Within ML-HSE, C17H14AgBrN2O5 (space group P21/m) is found to have an estimated energy band gap of 3.1 eV.

Ga₃Hf₅S (space group #193) was studied in ML-HSE, where its estimated energy band gap equals 0.0 eV.

Al₂O₇Pt₂ (space group #227) was studied in ML-HSE, where its estimated energy band gap equals 3.8 eV.

Within an ML model of an optimally tuned hybrid with spin-orbit coupling, Ba₂In₂O₅ (space group #12) is found to have an estimated energy band gap of 3.4 eV.

Within ML-HSE, Ag₂La₆LiRb₃S₁₂ (space group #1) is found to have an estimated energy band gap of 2.7 eV.

Nb₂O₉Sr₄ (space group #176) was studied in ML-HSE, where its estimated energy band gap equals 5.4 eV.

Within ML-HSE, SrIrAgH6 (space group F-43m) is found to have an estimated energy band gap of 3.9 eV.

Within ML-HSE, GeNi₂Ti (space group #194) is found to have an estimated energy band gap of 0.0 eV.